Neural-network predictions for real and hypothetical materials (not first-principles results).

P6/mmm AlB2(0001) on Fm-3m PaN(100) by ML-r²SCAN+rVV10 (remark: this method failed a lab check) -> ideal work of separation 3.38 J/m^2
trigonal lanthanum oxide (0001) on a cubic cesium lead chloride (100) substrate by ML-r²SCAN+rVV10 (remark: this method failed a lab check) -> ideal work of separation 0.56 J/m^2
hexagonal AuSn (10-11) on a trigonal boron oxide (01-11) substrate by ML-r²SCAN+rVV10 (remark: this method failed a lab check) -> ideal work of separation 0.25 J/m^2
hexagonal Pt₂Ge (10-10) on a rhombohedral IGZO (11-20) substrate by ML-r²SCAN+rVV10 (remark: this method failed a lab check) -> ideal work of separation 1.57 J/m^2
Cmc21 Si2N2O(110) on Pm-3m LaZn(110) by ML-r²SCAN+rVV10 (remark: this method failed a lab check) -> ideal work of separation 2.61 J/m^2
Fd-3m HfW2(100) on Pm-3m CoGa(110), fit 2 by ML-r²SCAN+rVV10 (remark: this method failed a lab check) -> ideal work of separation 4.21 J/m^2
Fm-3m LaS(100) on Pnma SrHfO3(010) by ML-r²SCAN+rVV10 (remark: this method failed a lab check) -> ideal work of separation 1.64 J/m^2
monoclinic HZO (102) [ferroelectric hafnia (210)] on a cubic strontium zirconate (110) substrate by ML-r²SCAN+rVV10 (remark: this method failed a lab check) -> ideal work of separation 2.17 J/m^2
tetragonal Cu₂ZnSiTe₄ (110) on a cubic dirhodium phosphide (100) substrate by ML-r²SCAN+rVV10 (remark: this method failed a lab check) -> ideal work of separation 2.43 J/m^2
hexagonal Ta₄AlC₃ (0001) on a trigonal tin diselenide (0001) substrate by ML-r²SCAN+rVV10 (remark: this method failed a lab check) -> ideal work of separation 3.07 J/m^2
Pm-3n Nb3Sn(111) on Fd-3m Si(110), fit 2 by ML-r²SCAN+rVV10 (remark: this method failed a lab check) -> ideal work of separation 3.67 J/m^2
rhombohedral KPrTe₂ (10-14) on a cubic gallium antimonide (110) substrate by ML-r²SCAN+rVV10 (remark: this method failed a lab check) -> ideal work of separation 0.40 J/m^2
orthorhombic barium germanate (001) on a rhombohedral boron (11-20) substrate, fit 2 by ML-r²SCAN+rVV10 (remark: this method failed a lab check) -> ideal work of separation 1.84 J/m^2
cubic ErMg (100) on a cubic gallium phosphide (100) substrate by ML-r²SCAN+rVV10 (remark: this method failed a lab check) -> ideal work of separation 3.40 J/m^2
Fm-3m BaO(100) on P63/mmc YSF(10-10) by ML-r²SCAN+rVV10 (remark: this method failed a lab check) -> ideal work of separation 0.40 J/m^2
cubic rubidium iodide (100) on a rhombohedral PdCoO₂ (01-12) substrate by ML-r²SCAN+rVV10 (remark: this method failed a lab check) -> ideal work of separation 0.49 J/m^2
tetragonal zinc aluminum selenide (001) on a tetragonal copper cadmium germanium selenide (001) substrate by ML-r²SCAN+rVV10 (remark: this method failed a lab check) -> ideal work of separation 0.92 J/m^2
P-421m BaS3(001) on P42/mnm MoO2(001) by ML-r²SCAN+rVV10 (remark: this method failed a lab check) -> ideal work of separation 1.05 J/m^2
cubic barium stannate (110) on a tetragonal BaHfN₂ (001) substrate by ML-r²SCAN+rVV10 (remark: this method failed a lab check) -> ideal work of separation 0.88 J/m^2
cubic LaMg (100) on a monoclinic ScAl₃N₄ (010) [wurtzite (11-20)] substrate by ML-r²SCAN+rVV10 (remark: this method failed a lab check) -> ideal work of separation 1.83 J/m^2
hexagonal potassium arsenide (0001) on an orthorhombic tantalum(V) nitride (110) substrate by ML-r²SCAN+rVV10 (remark: this method failed a lab check) -> ideal work of separation 0.80 J/m^2
tetragonal iron palladium (101) on a tetragonal CaZnF₄ (001) substrate by ML-r²SCAN+rVV10 (remark: this method failed a lab check) -> ideal work of separation 0.89 J/m^2
trigonal hafnium disulfide (0001) on a cubic copper niobium selenide (100) substrate by ML-r²SCAN+rVV10 (remark: this method failed a lab check) -> ideal work of separation 0.53 J/m^2
P-62m Pd2Si(11-21) on Fd-3m LuIr2(111) by ML-r²SCAN+rVV10 (remark: this method failed a lab check) -> ideal work of separation 3.91 J/m^2